1. PdOsSi₂ (Cmc2₁, orthorhombic): ML-r2SCAN meta-GGA incompressibility 211 GPa